crystal  space group  method  remark  highest optical phonon frequency at Γ [cm^-1]
C<sub>16</sub>H<sub>12</sub>MnN<sub>8</sub>  No. 15  ML-r²SCAN+rVV10  without LO-TO splitting  3213
NbInIr<sub>2</sub>O<sub>4</sub>F<sub>4</sub>  No. 156  ML-r2SCAN meta-GGA  without LO-TO splitting  779
Co4V2O9  P-3c1  ML-r²SCAN+U  without LO-TO splitting  737
InVMo2O8  P-3m1  ML-r²SCAN+U  without LO-TO splitting  981
Mn2SnO6  Pnma  ML-r²SCAN+U  without LO-TO splitting  779
Sr<sub>2</sub>Bi<sub>4</sub>Sb  No. 69  ML-r²SCAN+rVV10  without LO-TO splitting  140
BaCdCl<sub>4</sub>  No. 125  ML-r²SCAN+rVV10  without LO-TO splitting  264
Mg<sub>14</sub>ZnMnO<sub>16</sub>  No. 123  ML-r²SCAN+U  without LO-TO splitting  632
MoMn<sub>2</sub>P<sub>12</sub>  No. 15  ML-r2SCAN meta-GGA  without LO-TO splitting  520
SrAl<sub>2</sub>SnPdO<sub>8</sub>  No. 9  ML-r2SCAN meta-GGA  without LO-TO splitting  779
La<sub>3</sub>GdS<sub>6</sub>  No. 58  ML-r2SCAN meta-GGA  without LO-TO splitting  342
La2ZnPdO6  P21/c  ML-PBEsol+U  without LO-TO splitting  616
CuNiIr<sub>4</sub>O<sub>8</sub>  No. 4  ML-r²SCAN+U  without LO-TO splitting  673
Ce2CdTe2Se2  P42/nmc  ML-r²SCAN+U  without LO-TO splitting  194
Ga<sub>3</sub>FeInS<sub>7</sub>  No. 173  ML-r2SCAN meta-GGA  without LO-TO splitting  387
Gd<sub>3</sub>ThU<sub>3</sub>BiO<sub>16</sub>  No. 141  ML-r²SCAN+U  without LO-TO splitting  713